Calculated results with some random noise added

{"formula": "monoclinic HfO2", "case": "O vacancy beside Sr in place of one Hf atom", "xc": "approximate HSE06", "binding energy associated with Sr_Hf(-2) + v_O(+2) → Sr_Hf–v_O(0) [eV]": 1.98}